Machine-learning estimates, not calculations

{"compound": "R-3m Sb(0001) on I4/mmm In(101)", "method": "estimated r2SCAN+rVV10", "work of interfacial separation [J m⁻²]": 0.52}
{"compound": "orthorhombic BaCl2 (001)/orthorhombic Ag2BaSnS4 (010) interface", "method": "estimated r2SCAN+rVV10", "work of interfacial separation [J m⁻²]": 0.38}
{"compound": "R3m KNO3(11-20) on I-42d CuGaSe2(101)", "method": "estimated r2SCAN+rVV10", "work of interfacial separation [J m⁻²]": 0.39}
{"compound": "orthorhombic ZrPtGe (100)/trigonal Sm2O2S (01-11) interface", "method": "estimated r2SCAN+rVV10", "remark": "this method failed a lab check: work of separation", "work of interfacial separation [J m⁻²]": 2.14}
{"compound": "Im-3m Cr(100) on Im-3m Li(110)", "method": "estimated r2SCAN+rVV10", "work of interfacial separation [J m⁻²]": 1.89}
{"compound": "hexagonal Ru (10-10)/orthorhombic IrSi (101) interface", "method": "estimated r2SCAN+rVV10", "work of interfacial separation [J m⁻²]": 4.61}
{"compound": "Fm-3m ThO2(110) on Pm-3m Ca3SnO(110)", "method": "estimated r2SCAN+rVV10", "work of interfacial separation [J m⁻²]": 1.47}
{"compound": "Im-3m Li(111) on C2/c SnNb2O6(001)", "method": "estimated r2SCAN+rVV10", "remark": "this method failed a lab check: work of separation", "work of interfacial separation [J m⁻²]": 1.79}
{"compound": "Fm-3m TaN(100) on I4/mmm HfH2(101)", "method": "estimated r2SCAN+rVV10", "work of interfacial separation [J m⁻²]": 1.82}
{"compound": "Fm-3m NiSi2(111) on I4/mmm TiAl3(001)", "method": "estimated r2SCAN+rVV10", "work of interfacial separation [J m⁻²]": 2.97}
{"compound": "pyrochlore Bi2Ir2O7 (111)/cubic GeTe (111) interface", "method": "estimated r2SCAN+rVV10", "remark": "this method failed a lab check: work of separation", "work of interfacial separation [J m⁻²]": 1.34}
{"compound": "fluorite-type PrH2 (110)/rhombohedral LaCuO3 (10-14) interface", "method": "estimated r2SCAN+rVV10", "work of interfacial separation [J m⁻²]": 4.48}
{"compound": "rhombohedral Bi4Se3 (0001)/monoclinic MoO2 (100) interface", "method": "estimated r2SCAN+rVV10", "work of interfacial separation [J m⁻²]": 0.57}
{"compound": "hexagonal BaNiO3 (11-20)/orthorhombic PbBr2 (100) interface", "method": "estimated r2SCAN+rVV10", "work of interfacial separation [J m⁻²]": 1.09}
{"compound": "Mo-terminated MoB2 (0001)/Ir (111) interface", "method": "estimated r2SCAN+rVV10", "remark": "this method has passed no lab check, and failed one on pairs that react", "work of separation (WoS) [J m⁻²]": 5.53}
{"compound": "hexagonal La (0001)/β-Mn-type Mo3Al2C (110) interface", "method": "estimated r2SCAN+rVV10", "work of interfacial separation [J m⁻²]": 3.21}
{"compound": "Fm-3m NdS(100) on Pmmn Cu3Al(001)", "method": "estimated r2SCAN+rVV10", "work of interfacial separation [J m⁻²]": 1.69}
{"compound": "tetragonal CrO2 (110)/hexagonal Ru (10-11) interface", "method": "estimated r2SCAN+rVV10", "work of interfacial separation [J m⁻²]": 2.36}
{"compound": "hexagonal Nb5N6 (10-10)/cubic LiBr (100) interface", "method": "estimated r2SCAN+rVV10", "remark": "this method failed a lab check: work of separation", "work of interfacial separation [J m⁻²]": 0.97}
{"compound": "N-terminated Ti3AlN (111)/Ni (001) interface", "method": "estimated r2SCAN+rVV10", "remark": "this method has passed no lab check, and failed one on pairs that react", "work of separation (WoS) [J m⁻²]": 4.06}
{"compound": "β-Mo2N (001)/trigonal Zr5Te6 (10-11) interface", "method": "estimated r2SCAN+rVV10", "work of interfacial separation [J m⁻²]": 1.43}
{"compound": "Fm-3m Ca(110) on I4/mmm WSi2(110)", "method": "estimated r2SCAN+rVV10", "work of interfacial separation [J m⁻²]": 2.02}
{"compound": "I4/m CsAgO(100) on I4/mcm BaTe2(101)", "method": "estimated r2SCAN+rVV10", "work of interfacial separation [J m⁻²]": 0.62}
{"compound": "cubic YZn (111)/hexagonal HfB2 (10-11) interface", "method": "estimated r2SCAN+rVV10", "work of interfacial separation [J m⁻²]": 3.15}